Output of a DFT surrogate for materials that may not exist (not first-principles results):

Compound; Symmetry; System; Method; Remark; Result
ZnGeSiO5; P-1, no. 2; (010) facet, from the bulk band edges; ML-r²SCAN+U; -; IP 8.12 eV
Al2(C2O5)(CO3)2; Pc, no. 7; temperature: 300 K; ML-r2SCAN; -; k_L (no isotope scattering) 4.5 W m-1 K-1
Al2GeO5; C2/c; (31-5) surface; ML-r2SCAN; -; IP 7.46 eV
crystalline Re3Cr on top of HfO2, with 7 O/nm² at the interface; -; -; ML-r2SCAN; a learned potential made the glass; unrelaxed work of adhesion 2.17 J/m²
Ir2Al2Si; R3m, no. 160; -; ML-r2SCAN; -; plasma frequency 5.77 eV
In0.3125Al0.6875N/In0.1875Al0.8125N on AlN(0001); -; -; ML-HSE06 + spin-orbit coupling; this method failed a lab check; valence-band edge of the first layer above that of the second layer 0.31 eV
Ba4SbOTe; Cmcm, no. 63; (Sb_Te + Te_Sb) defect complex, charge: 0; ML-r2SCAN; -; formation energy of a close antisite pair -0.07 eV
MgSe/InAs on InAs(001); -; -; ML-HSE06 + spin-orbit coupling; this method failed a lab check; valence-band edge of the first layer above that of the second layer -1.65 eV